Neural-network predictions for possibly hypothetical materials (not simulated directly).

ML-r2SCAN+rVV10 run on Si0.85Li0.15O1.78 glass (remark: a learned potential made the glass) finished: density = 2.3 g/cm³
ML-r2SCAN and r2SCAN+rVV10 run on Ac4AsP3 (Pm-3m) finished: electronic part of the relative permittivity (ε_el) = 14
ML-r2SCAN run on amorphous HfSiO4 covered by ZrGa (remark: a learned potential made the glass) finished: work of separation W_sep without relaxation = 1.6 J/m²
ML-HSE06 run on W2Se3S (P63/mmc) finished: estimated band-gap energy = 1.4 eV
ML-r2SCAN+rVV10 run on BaCdSi2Sn4Se10 (Aea2) finished: shear modulus G = 16 GPa
ML-r2SCAN+rVV10 run on Mn2Zn2S3O (Pmm2), temperature: 300 finished: mean κ_lat at room temperature with no phonon–isotope scattering (r2SCAN phonon BTE) = 12 W/m-K
ML-r2SCAN run on Mg3NiPd2 (P4/mmm) finished: E_f = -0.5 eV atom⁻¹
ML-r2SCAN+rVV10 run on silicon strontium zirconium boron oxynitride glass (Sr/(Si+Sr+Zr+B) = 0.32, Zr/(Si+Sr+Zr+B) = 0.14, B/(Si+Sr+Zr+B) = 0.09, N/(N+O) = 0.16) (remark: a learned potential made the glass) finished: Young's modulus (Y) = 74 GPa
ML-r2SCAN+D3 run on S0.54Se0.35Si0.06Ga0.05 glass (remark: a learned potential made the glass) finished: formation energy per atom (ΔE_f) = -0.1 eV atom⁻¹
ML-r2SCAN run on Ca2AuGe2Si (Fmmm) finished: plasma frequency ω_p = 2.0 eV
ML-r2SCAN+rVV10 with HSE06 band edges run on ScAsS3 (Pnma), N on S's site, in the growth that favours it most (remark: further charges may be stable) finished: energy of defect formation with the Fermi level at the gap centre = 2.1 eV
ML-r2SCAN run on AgSbOS (Pbcm) finished: shear modulus G = 14 GPa
ML-r2SCAN run on Se0.58As0.31La0.11 glass (remark: a learned potential made the glass) finished: static relative permittivity ε_r = 15
ML-r2SCAN with HSE06's shift run on Nb0.65Ti0.22As0.13 glass (remark: a learned potential made the glass; this method failed a lab check) finished: estimated Tauc gap = 2.8 eV
ML-r2SCAN+rVV10 run on amorphous Si38Al26Ba21La15 oxynitride with 64% N (remark: a learned potential made the glass) finished: density = 4.3 g/cm³
ML-r2SCAN+rVV10 run on Al0.67Ge0.22B0.11O1.61 glass (remark: a learned potential made the glass) finished: formation energy per atom (E_form) = -2.8 eV atom⁻¹
ML-HSE06 run on Sb2S5(100) surface (Pnma), from the bulk band edges finished: valence band maximum below the vacuum level = 6.1 eV
ML-LDA run on BaLuYSn2Se(100) surface (Pmmn) finished: γ_surf = 0.7 J/m²
ML-r2SCAN run on a-SiO2/a-HfO2 interface with W–Eu oxide interlayer (cation ratio 75:25) (remark: a learned potential made the glass; this method failed a lab check; the HfO2 is largely crystalline) finished: ΔV_th = -0.25 V
ML-HSE06 + spin-orbit coupling run on junction between GaSb and In0.375Al0.1875Ga0.4375Sb, coherently strained to (001)-oriented Al0.1875Ga0.8125P (remark: this method failed a lab check) finished: VBM of the first layer relative to the second layer = 0.0 eV
ML-HSE06 run on Ti3MnCrO10 (I222) finished: estimated band-gap energy = 1.6 eV
ML-r2SCAN run on Eu2Y3Ti2BiO14 (Cc) (remark: without LO-TO splitting) finished: ω_max(Γ) = 727 1/cm
ML-r2SCAN run on KY2CuO4 (P-3m1) finished: static dielectric constant ε_0 = 11
ML-r2SCAN and r2SCAN+rVV10 run on SnH4PtN2Cl4 (P-1) finished: static dielectric constant ε_0 = 5.6
ML-r2SCAN run on ordered In0.2Ga0.8Sb (I-4) finished: E_f = -0.2 eV atom⁻¹
an ML model of a dielectric-dependent hybrid + spin-orbit coupling run on junction between La0.5Y0.5Al0.25Sc0.75O3 and Ba0.5Pb0.5TiO3, coherently strained to (001)-oriented NdScO3 (remark: this method failed a lab check) finished: VBM of the first layer relative to the second layer = -0.8 eV
ML-HSE06 run on K2TeBr6 (P-31m) finished: estimated band-gap energy = 3.1 eV
ML-r2SCAN with HSE06 band edges run on Mg2ZnO3 (P-3m1), Rh incorporated on the Mg sublattice, in the growth regime where the defect forms most readily (remark: further charges may be stable) finished: energy of defect formation with the Fermi level at the gap centre = 0.4 eV
ML-PBEsol run on NbTaN(001) surface (P4/nmm) finished: work function φ = 3.1 eV
ML-r2SCAN+rVV10 with HSE06 band edges run on wolframite InNbO4(110)/monoclinic ZrS3(001) interface finished: VBM of the film relative to the substrate = -1.0 eV
ML-r2SCAN+rVV10 with HSE06 band edges run on Rb4AcLa3Te6Se2 (R-3m), La vacancy, in the growth regime where the defect forms most readily (remark: further charges may be stable) finished: energy of defect formation with the Fermi level at the gap centre = 2.3 eV
ML-HSE06 run on Ca2PbCo4SnO12 (Imm2) finished: estimated band-gap energy = 2.8 eV